Machine-learning estimates, not calculations

- Fm-3m PmPo(100) on R-3c LaAlO3(10-14): ML-predicted r2SCAN+rVV10 (remark: this method failed a lab check: work of separation) separation work 1.3 J/m2
- NiS (10-11) [R3m] on a V3Si (100) [Pm-3n] substrate: ML-predicted r2SCAN+rVV10 separation work 4 J/m2
- P4/mmm CoPt(101) on Fd-3m HfMo2(111): ML-predicted r2SCAN+rVV10 separation work 5 J/m2
- R-3m CuGaO2(01-12) on Pca21 PtGeSe(100): ML-predicted r2SCAN+rVV10 separation work 1.1 J/m2